Surrogate-model predictions for materials that may not exist:

Li8ZrAu in Pm was studied in ML-r2SCAN meta-GGA, where its G equals 9.7 GPa.
Within ML-r²SCAN+rVV10, GeSiH₃ in C2/m is found to have a G of 8.8 GPa.
RuAuOSe in Pbcm was studied in ML-r2SCAN meta-GGA, where its G equals 30.7 GPa.
Within ML-r2SCAN meta-GGA, BaRhSn in P21/c is found to have a G of 16.6 GPa.
FeRhSn in F4̄3m was studied in ML-r2SCAN meta-GGA, where its G equals 32.5 GPa.
Within ML-r2SCAN meta-GGA, CsPd₂Sn in Pmmn is found to have a G of 11.5 GPa.
Within ML-r2SCAN meta-GGA, Zn₅In₂Te₈ in P2 is found to have a G of 20.6 GPa.
Within ML-r²SCAN+rVV10, MgSnBi2 in Imma is found to have a G of 13.0 GPa.
CsGaCrF₆ in Imma was studied in ML-r²SCAN+U, where its G equals 25.3 GPa.
RbKNaGaH₂F₄ in P4₂/mmc was studied in ML-r2SCAN meta-GGA, where its G equals 26.2 GPa.
SrGa4Te7 in Pmn21 was studied in ML-r2SCAN meta-GGA, where its G equals 10.7 GPa.
Within ML-r2SCAN meta-GGA, BaTiSiO₅ in C2/c is found to have a G of 63 GPa.
Within ML-r²SCAN+D4, Sb₂TeIO in P1̄ is found to have a G of 10.3 GPa.
Within ML-r2SCAN meta-GGA, TaNi₃Ag₂ in P4/mmm is found to have a G of 54 GPa.
Sc4AuBi2 in P-4m2 was studied in ML-r²SCAN+rVV10, where its G equals 37.2 GPa.
Within ML-r²SCAN+rVV10, Ba₁₂GaGeAs₂P₂ in C2/m is found to have a G of 7.0 GPa.